Machine-learning estimates, not calculations

compound	case	theory	result
baddeleyite-type HfO2	P_{Hf}–N_{O} pair	ML-HSE06	E_b for N_{O} (q = +4) + P_{Hf} (q = +1) → (N_{O}–P_{Hf}) (q = +5) (positive means attraction) 1.05 eV
c-Si	Fe_{i}–Fe_{i} pair	ML-HSE06	E_b for neutral defects (positive means attraction) 0.35 eV